Estimated by a model fitted to DFT

Crystal  Space group  System  Theory  Remark  Result
monoclinic zirconia  -  Nb–Sb complex (Nb_Zr–Sb_Zr)  surrogate hybrid DFT (HSE06)  shallow levels aren't counted  (0/−) charge transition level below the CBM 1.22 eV
hexagonal lanthanum oxide  -  Ga–N complex (Ga_La–N_O)  estimated hybrid DFT (HSE06)  shallow levels aren't counted  (3+/2+) charge transition level below the CBM 3.36 eV
4H-silicon carbide  -  Be–Mn complex (Be_i–Mn_i)  surrogate hybrid DFT (HSE06)  shallow levels aren't counted  (2+/+) charge transition level below the CBM 1.73 eV
alpha-Al2O3  R-3c  Cl on O's site next to Si on O's site  estimated hybrid DFT (HSE06)  shallow levels aren't counted  (+/0) charge transition level below the CBM 4.16 eV
beta-silicon nitride  -  In–Lu complex (In_Si–Lu_Si)  ML-estimated hybrid DFT (HSE06)  shallow levels aren't counted  (−/2−) charge transition level below the CBM 4.16 eV
wurtzite gallium nitride  P63mc  Ba–vacancy complex (Ba_Ga–V_N)  ML-predicted hybrid DFT (HSE06)  shallow levels aren't counted  (2+/+) charge transition level below the CBM 2.08 eV
alpha-quartz silica  P3221  Ag–H complex (Ag_Si–H_i)  ML-estimated hybrid DFT (HSE06)  shallow levels aren't counted  (+/0) charge transition level below the CBM 7.05 eV
rutile TiO2  P42/mnm  interstitial Co next to interstitial Co  estimated hybrid DFT (HSE06)  shallow levels aren't counted  (2+/0) charge transition level below the CBM 0.31 eV
monoclinic HfO2  P21/c  Ti on Hf's site next to interstitial Co  ML-estimated hybrid DFT (HSE06)  shallow levels aren't counted  (3+/2+) charge transition level below the CBM 4.23 eV
wurtzite zinc oxide  P63mc  Ge–vacancy complex (Ge_Zn–V_Zn)  surrogate hybrid DFT (HSE06)  shallow levels aren't counted  (2+/+) charge transition level below the CBM 2.52 eV
calcium fluoride  Fm-3m  C–Na complex (C_F–Na_i)  ML-hybrid DFT (HSE06)  shallow levels aren't counted  (6+/4+) charge transition level below the CBM 6.39 eV
cubic BAs  F-43m  N on As's site next to interstitial N  surrogate hybrid DFT (HSE06)  shallow levels aren't counted  (+/0) charge transition level below the CBM 1.48 eV
rutile germanium dioxide  P42/mnm  Mg–W complex (Mg_Ge–W_Ge)  ML-predicted hybrid DFT (HSE06)  shallow levels aren't counted  (2+/+) charge transition level below the CBM 3.7 eV
cubic Sc2O3  Ia-3  Ge on Sc's site next to Zn on Sc's site  surrogate hybrid DFT (HSE06)  shallow levels aren't counted  (0/2−) charge transition level below the CBM 1.49 eV
silicon-I  -  Au–Cl complex (Au_Si–Cl_i)  ML-estimated hybrid DFT (HSE06)  shallow levels aren't counted  (2+/+) charge transition level below the CBM 1.13 eV
BN  F-43m  K on B's site next to Zr on B's site  estimated hybrid DFT (HSE06)  shallow levels aren't counted  (+/0) charge transition level below the CBM 4.08 eV